Machine-learning estimates, not calculations

ML-estimated HSE06 gives a substitutional gold atom neighboring a nitrogen interstitial in Ge a pair binding energy for neutral pair from neutral constituents (energy cost of separating the pair) of 1.22 eV. ML-estimated HSE06 gives F on O's site next to W on Ga's site in InGaZnO4 (space group P2/m) (an ordered alloy) a pair binding energy for neutral pair from neutral constituents (energy cost of separating the pair) of -0.38 eV. surrogate HSE06 predicts that a tungsten substitutional on boron neighboring a beryllium interstitial in hexagonal BN has a pair binding energy for neutral pair from neutral constituents (energy cost of separating the pair) of 1.83 eV. surrogate HSE06 predicts that a beryllium substitutional on indium neighboring a scandium substitutional on indium in InP has a pair binding energy for Be_{In}⁻ + Sc_{In}⁰ → (Be_{In}–Sc_{In})⁻ (energy cost of separating the pair) of -0.01 eV.